# Estimates from a network trained on simulations for known or invented materials (not calculations)

CrTaCaSrO6 (P2_1/m, monoclinic), at 300 K / ML-r²SCAN+U / cutoff frequency for 50% of the phonon heat transport 69.3 1/cm
Ca2LaNbO6 (Cmc21) / ML-DFT-r2SCAN / Froehlich coupling parameter of the electron polaron 5.1